Surrogate-model predictions.

P6/mmm CoSn(0001) on I-42d MgGeP2(110) | ML-r2SCAN+rVV10 (remark: this method failed a lab check) | ideal work of separation 2.5 J/m^2